Surrogate-model predictions

* hexagonal AuSn(0001)/cubic DyH2(110): ML-estimated r²SCAN+rVV10 work of separation 2.01 J/m²
* Os(0001) on IrO2(110) (rutile structure): ML-estimated r²SCAN+rVV10 (remark: this method has passed no lab check, and failed one on pairs that react) work of separation 2.65 J/m²
* cubic ZrN(100)/hexagonal PtSb(10-10): ML-estimated r²SCAN+rVV10 work of separation 1.44 J/m²
* hexagonal V2AlC(0001)/hexagonal TaS2(0001): ML-estimated r²SCAN+rVV10 work of separation 3.23 J/m²
* PbFCl-type BaHCl(001)/cubic K2PtCl6(100): ML-estimated r²SCAN+rVV10 work of separation 0.18 J/m²
* hexagonal TaS2(0001)/rock-salt TbAs(100): ML-estimated r²SCAN+rVV10 work of separation 1.01 J/m²
* cubic GaAs(111)A/orthorhombic Bi2O2S(021): ML-estimated r²SCAN+rVV10 work of separation 0.69 J/m²
* cubic BaNbO3(100)/fcc Cu(110): ML-estimated r²SCAN+rVV10 work of separation 1.62 J/m²